{"compound": "Zn₂NiAsO₆", "space_group": "C2/c", "system": "(111̄) surface, from the bulk band edges", "method": "ML-r2SCAN+U", "ionization potential [eV]": 6.6}
{"compound": "Na2UTe2O10", "space_group": "C2/m", "system": "(001) surface, from the bulk band edges", "method": "ML-DFT-HSE06", "ionization potential [eV]": 7.4}
{"compound": "FeH₁₀C₄BrN₃", "space_group": "P1̄", "system": "(11̄0) surface, from the bulk band edges", "method": "ML-DFT-HSE06", "ionization potential [eV]": 5.4}
{"compound": "Mn₃Y₄O₉", "space_group": "R32", "system": "(101̄1) surface, from the bulk band edges", "method": "ML-DFT-r2SCAN", "ionization potential [eV]": 4.4}